Rough figures, taken from calculations and perturbed at random

monoclinic HfO2, N on the O sublattice directly beside one S atom in place of a host O atom by approximate HSE06 (remark: N_O–S_O(+5) may not be converged; the host may rearrange around N_O–S_O(+3); a level of N_O–S_O may be missing) => location of ε(+5/+3) above the valence band edge 1.28 eV
monoclinic ZrO2 [P21/c], F atom at an interstitial site beside substitutional C on the O sublattice by approximate HSE06 (remark: C_O–F_i(+2) can rearrange into a lower defect; C_O–F_i(0) can rearrange into a lower defect; the host may rearrange around C_O–F_i(0); C_O–F_i can rearrange into a lower defect) => +2/0 level, VBM-referenced 3.09 eV